Estimates, from a fitted model

Columns: ML-estimated band-gap energy [electron-volts]; ML-estimated volume per atom [Å³]; ML-estimated thermal conductivity κ [W/(m K)]
CuGaS₀.₆Se₁.₄: 1.90, 20.8, 3.3
Cs₃N: 1.02, 43.8, 0.77
RbInO2: 3.63, 15.44, 4.2
MoS0.93Se1.07: 1.67, 18.90, 32
La2AsCuO6: 2.12, 12.93, 2.2
KInTe3O8: 3.97, 16.75, 1.3
Fe0.2Te2Ru0.8: 0.25, 22.1, 4.3
Na₂Sb₄S₇: 1.83, 25.3, 1.1
Ca2NiSbO6: 2.43, 11.40, 3.1
Al₃ErSe₆: 2.50, 24.9, 1.0
Ba₂B₂S₅: 3.49, 24.3, 1.2
V₄Br₇: 3.03, 24.8, 2.4
PrZr₂BrN₄: 2.09, 15.56, 5.4
Ni0.1Ca0.15TiS2: 0.18, 18.82, 1.4
Tl₂Se₀.₁₅Te₂.₈₅: 0.58, 33.5, 0.37
Cd₂Ga₂Se₄S: 2.35, 25.0, 1.5
BeCdCl4: 5.81, 24.6, 1.3
RbLi₃Nd₂Te₅: 1.55, 31.1, 0.9
Cd₀.₉₈Zn₀.₀₂Cl₂: 5.94, 25.0, 1.7
Ba₃Ta₁.₉In₀.₁Se₉ [P2₁/c]: 1.48, 28.5, 0.54
GaGe₃H₁₂N: 5.13, 12.33, 1.8
AgI₀.₂₅Br₀.₇₅: 2.38, 27.3, 0.29
K₂Hg(SnSe₃)₂: 1.88, 30.6, 0.56
Mn₂CoPO₆: 3.25, 11.37, 2.7
NaIn₆GaSe₁₁: 1.87, 28.0, 1.2
GaSeCl: 3.20, 26.3, 2.0
BaHgSn0.6Ge0.4Se4: 2.19, 30.1, 0.47
CsCaYS₃: 3.79, 27.4, 2.0
Ni₀.₉₄Zn₀.₀₆N₀.₉₆₇: 1.05, 9.30, 22
RbZn4Ga5Se12: 2.42, 24.9, 1.6
Hg₄S₃: 1.66, 24.4, 0.53
TlEuI₃: 2.27, 42.0, 0.52